Q: What does ML-r2SCAN give for the GaInAl4P6 (010) surface in No. 66 (from the bulk band edges)?
A: The electron affinity is 3.7 eV.

Task: estimate the ML-r2SCAN result for the Hf2BiLaO7 (010) surface in No. 9 (from the bulk band edges).
Answer: electron affinity 2.0 eV

Task: estimate the ML-r2SCAN result for the (001) surface of BaMn(PO4)2 in C2/m (from the bulk band edges).
Answer: electron affinity 2.1 eV

Q: What does ML-r2SCAN give for the Be10Si5Sn5Sb8As12 (110) surface in No. 46 (from the bulk band edges)?
A: The electron affinity is 4.2 eV.

Task: estimate the ML-HSE06 result for the HfPO4 (110) surface in No. 12 (from the bulk band edges).
Answer: electron affinity 1.8 eV

Q: What does ML-r2SCAN give for the Al2PbS4 (101) surface in No. 62 (from the bulk band edges)?
A: The electron affinity is 4.0 eV.

Task: estimate the ML-r²SCAN+U result for the (010) surface of Mn3SiO4Cl2 in Pnma (from the bulk band edges).
Answer: electron affinity 2.8 eV

Task: estimate the ML-r2SCAN result for the Ga4CO4 (010) surface in No. 36 (from the bulk band edges).
Answer: electron affinity 4.5 eV

Task: estimate the ML-HSE06 result for the CdOHCl (001) surface in No. 12 (from the bulk band edges).
Answer: electron affinity 4.2 eV

Task: estimate the ML-HSE06 result for the (11-2) surface of Ti3ZrO8 in P-1 (from the bulk band edges).
Answer: electron affinity 4.2 eV

Q: What does ML-HSE06 give for the (010) surface of La2Mn2O5 in C2/c (from the bulk band edges)?
A: The electron affinity is 1.1 eV.

Task: estimate the ML-r2SCAN result for the (100) surface of Gd4NTe3Cl3 in Cmc21 (from the bulk band edges).
Answer: electron affinity 3.8 eV

Q: What does ML-HSE06 give for the (100) surface of SnP4N7 in Pmn21 (from the bulk band edges)?
A: The electron affinity is 3.0 eV.

Q: What does ML-r2SCAN give for the (010) surface of Sr3CoPtO6 in C2/c (from the bulk band edges)?
A: The electron affinity is 0.6 eV.

Q: What does ML-HSE06 give for the NiCr2V2O10 (001) surface in No. 88 (from the bulk band edges)?
A: The electron affinity is 5.9 eV.

Q: What does ML-HSE06 give for the Mg2As2O7 (001) surface in No. 14 (from the bulk band edges)?
A: The electron affinity is 4.0 eV.

Q: What does ML-HSE06 give for the (10-1) surface of K4In3GaP4 in Pm (from the bulk band edges)?
A: The electron affinity is 2.0 eV.

Task: estimate the ML-HSE06 result for the (010) surface of Na3(HTeO4)(TeO4) in P21/c (from the bulk band edges).
Answer: electron affinity 3.3 eV

Q: What does ML-HSE06 give for the Cu12Nb3Sr8K3O23 (011) surface in No. 2 (from the bulk band edges)?
A: The electron affinity is 1.2 eV.

Task: estimate the ML-r²SCAN+rVV10 result for the (10-10) surface of BaMg2P2 in P-3m1 (from the bulk band edges).
Answer: electron affinity 1.6 eV

Task: estimate the ML-r2SCAN result for the PtNiF6 (10-12) surface in No. 163 (from the bulk band edges).
Answer: electron affinity 6.5 eV

Q: What does ML-HSE06 give for the HfLi4Te4 (101) surface in No. 121 (from the bulk band edges)?
A: The electron affinity is 2.7 eV.

Task: estimate the ML-r2SCAN result for the wurtz-stannite CdAg2SiS4 (110) surface (from the bulk band edges).
Answer: electron affinity 4.0 eV

Q: What does ML-HSE06 give for the Ag2Mg5Sb4 (101) surface in No. 35 (from the bulk band edges)?
A: The electron affinity is 3.6 eV.

Q: What does ML-HSE06 give for the HAsO3 (100) surface in No. 14 (from the bulk band edges)?
A: The electron affinity is 3.7 eV.

Task: estimate the ML-HSE06 result for the (101) surface of RaCO3 in Pnma (from the bulk band edges).
Answer: electron affinity 0.0 eV

Q: What does ML-r2SCAN give for the SrCdO4 (11-2) surface in No. 8 (from the bulk band edges)?
A: The electron affinity is 2.5 eV.

Q: What does ML-HSE06 give for the K2SiF6 (10-10) surface in No. 164 (from the bulk band edges)?
A: The electron affinity is -1.0 eV.

Task: estimate the ML-r2SCAN result for the AlBiO3 (111) surface in No. 15 (from the bulk band edges).
Answer: electron affinity 2.9 eV

Task: estimate the ML-HSE06 result for the AlMg2CuSe4 (001) surface in No. 8 (from the bulk band edges).
Answer: electron affinity 3.6 eV

Q: What does ML-r2SCAN give for the BaSr2C2O6F2 (110) surface in No. 63 (from the bulk band edges)?
A: The electron affinity is 0.1 eV.

Q: What does ML-HSE06 give for the (110) surface of K3SbTe3 in P213 (from the bulk band edges)?
A: The electron affinity is 2.1 eV.